Calculated results with some random noise added

formula, space group, case, method, (+1/0) level measured from the valence band maximum [eV]
monoclinic HfO2, P21/c, complex of nitrogen at an oxygen site and interstitial copper, approximate HSE06, 2.08